Q: What does ML-r2SCAN+rVV10 give for the (103) surface of tetragonal Ag₂MgSnTe₄ in I4̄2m (from the bulk band edges)?
A: The E_vac − E_VBM is 5.36 eV.

Q: What does ML-r2SCAN give for the (010) surface of orthorhombic BaYAgSe₂S in Cmcm (from the bulk band edges)?
A: The E_vac − E_VBM is 3.03 eV.

Q: What does ML-HSE06 give for the (010) surface of triclinic Sr₂HgCrS₆ in P1̄ (from the bulk band edges)?
A: The E_vac − E_VBM is 5.87 eV.

Q: What does ML-r2SCAN+U give for the (110) surface of CdS in Fm-3m (from the bulk band edges)?
A: The E_vac − E_VBM is 5.84 eV.

Q: What does ML-r2SCAN give for the (010) surface of orthorhombic ordered In₀.₅Ga₀.₅F₃ in Pbcn (from the bulk band edges)?
A: The E_vac − E_VBM is 11.24 eV.

Q: What does ML-HSE06 give for the (101̄) surface of triclinic C₇H₁₄Ag₂N₄S₂ in P1̄ (from the bulk band edges)?
A: The E_vac − E_VBM is 5.91 eV.

Q: What does ML-r2SCAN give for the (201) surface of RbLa5O5Te3 in P4/nmm (from the bulk band edges)?
A: The E_vac − E_VBM is 4.02 eV.

Q: What does ML-HSE06 give for the (011) surface of RbK3As2O5 in Cm (from the bulk band edges)?
A: The E_vac − E_VBM is 4.37 eV.

Q: What does ML-HSE06 give for the (110) surface of orthorhombic Ta₂Sn₃S₈ in Pbam (from the bulk band edges)?
A: The E_vac − E_VBM is 5.28 eV.

Task: estimate the ML-r2SCAN result for the (11-20) surface of Sc2MoO6 in P-31m (from the bulk band edges).
Answer: E_vac − E_VBM 7.36 eV

Task: estimate the ML-r2SCAN result for the (111) surface of monoclinic CdC₂O₅ in C2/c (from the bulk band edges).
Answer: E_vac − E_VBM 7.51 eV

Task: estimate the ML-HSE06 result for the (110) surface of cubic ThIrSb in F4̄3m (from the bulk band edges).
Answer: E_vac − E_VBM 3.83 eV

Q: What does ML-HSE06 give for the (010) surface of orthorhombic BaTaO₂N in Pmc2₁ (from the bulk band edges)?
A: The E_vac − E_VBM is 5.49 eV.

Q: What does ML-r2SCAN+rVV10 give for the (101̄1) surface of hexagonal W₃Te₄Se₂ in P6̄m2 (from the bulk band edges)?
A: The E_vac − E_VBM is 4.85 eV.

Task: estimate the ML-HSE06 result for the (001) surface of monoclinic Cs₃YTe₃ in C2/m (from the bulk band edges).
Answer: E_vac − E_VBM 4.06 eV

Q: What does ML-r2SCAN give for the (101̄0) surface of hexagonal NaGeAs in P6₃mc (from the bulk band edges)?
A: The E_vac − E_VBM is 3.21 eV.

Task: estimate the ML-r2SCAN result for the (001) surface of tetragonal LiGa₃As₂Se₂ in P4̄m2 (from the bulk band edges).
Answer: E_vac − E_VBM 3.95 eV

Q: What does ML-r2SCAN give for the (001) surface of monoclinic Y₂ZnGeO₆ in P2₁/c (from the bulk band edges)?
A: The E_vac − E_VBM is 5.59 eV.

Q: What does ML-HSE06 give for the (331) surface of K2O in Fm-3m (from the bulk band edges)?
A: The E_vac − E_VBM is 2.84 eV.

Q: What does ML-r2SCAN give for the (201̄) surface of monoclinic Ba₂Ta₆O₁₅(PdO₃)₂ in C2/m (from the bulk band edges)?
A: The E_vac − E_VBM is 6.90 eV.

Task: estimate the ML-r2SCAN+rVV10 result for the (101̄) surface of monoclinic CaAl₂Cd₂Sn₃Te₉ in C2/m (from the bulk band edges).
Answer: E_vac − E_VBM 4.75 eV

Q: What does ML-HSE06 give for the (001) surface of tetragonal BeGeP₂ in P4̄m2 (from the bulk band edges)?
A: The E_vac − E_VBM is 5.47 eV.

Task: estimate the ML-r2SCAN result for the (010) surface of orthorhombic Rb₂WO(O₂)F₄ in Cmc2₁ (from the bulk band edges).
Answer: E_vac − E_VBM 5.73 eV

Q: What does ML-r2SCAN give for the (10-10) surface of MgSe in P63mc (from the bulk band edges)?
A: The E_vac − E_VBM is 6.63 eV.